Estimates, from a fitted model

Worth remembering: NdAgS₂ has an ML-estimated lattice thermal conductivity of 1.38 W/(m K).

Worth remembering: Ca₂ZnSb₂ has an ML-estimated lattice thermal conductivity of 0.93 W/(m K).

Worth remembering: Ta₆Ga₅ has an ML-estimated lattice thermal conductivity of 7.1 W/(m K).

Worth remembering: YbMg1.84Zn0.16Sb2 (P-3m1) has an ML-estimated lattice thermal conductivity of 3.37 W/(m K).

Worth remembering: CaCu₆ has an ML-estimated lattice thermal conductivity of 4.15 W/(m K).

Worth remembering: RuBi₂O has an ML-estimated lattice thermal conductivity of 2.94 W/(m K).

Worth remembering: W2MoS6 has an ML-estimated lattice thermal conductivity of 56 W/(m K).